| Crystal | Symmetry | System | Theory | Remark | Result |
|---|---|---|---|---|---|
| fergusonite terbium tantalate | - | - | ML-HSE06 | 4f levels left out | estimated band gap 5.78 eV |
| SrZrO3/Sr0.5Pb0.5Zr0.75Ti0.25O3 grown on NaTa0.25Nb0.75O3(001) | - | - | an ML model of a dielectric-dependent hybrid+SOC | this method failed a lab check | hole barrier from the first layer into the second -1.42 eV |
| tetragonal NbAs(001) deposited on cubic InP(100) | - | - | ML-r2SCAN+rVV10 with HSE06 band edges | this method failed a lab check | electron barrier 0.63 eV |
| Al2GaSb3 | P3, trigonal | neutral Ga monovacancy (V_Ga), Ga-rich regime | ML-r2SCAN+rVV10 | - | formation energy 2.58 eV |
| LaCo2GeB | I-42m, tetragonal | - | ML-r²SCAN | - | bulk modulus 123 GPa |
| (11-1)-oriented Cu3Sc2AlO6 surface | C2/c, monoclinic | - | ML-r²SCAN | - | adsorption energy of H by r2SCAN 0.67 eV |
| amorphous GeSbTeSe (atomic ratio Ge:Sb:Te:Se = 40:19:22:19) | - | - | ML-r2SCAN with HSE06's shift | a learned potential made the glass; this method failed a lab check | estimated Tauc gap 0.44 eV |
| CaIn2O2 | Ibam | - | ML-HSE06 | - | estimated band gap 0.00 eV |
| (31-1)-oriented SnIrBr5 surface | C2/m, monoclinic | - | ML-r²SCAN | - | ionization potential 6.18 eV |
| (01-15)-oriented Sm5YN4 surface | R-3m, rhombohedral | - | ML-r²SCAN | - | surface energy 1.02 J/m2 |
| Y(C2H5O2Br)(BrO3) | Cm, monoclinic | - | ML-r²SCAN | - | shear modulus 12.6 GPa |
| Fm-3m LiCl(100) on Cmce LaOS(201) | - | - | ML-r2SCAN+rVV10 with HSE06 band edges | - | valence offset (film less substrate) -3.18 eV |